| Compound | Symmetry | Method | α$_{direct}$ at λ = 589 nm [per μm] |
|---|---|---|---|
| Mn2(HBiO3)Br2 | Pnma | ML-r2SCAN+U shifted to the HSE06 gap | 0.0 |
| Re3TiO6 | P1 | ML-r2SCAN+U shifted to the HSE06 gap | 23.1 |
| NiSnTi2O6 | Pc | ML-r2SCAN+U shifted to the HSE06 gap | 0.0 |
| Ni3Sn2V(AsO4)6 | R3 | ML-r2SCAN+U shifted to the HSE06 gap | 0.0 |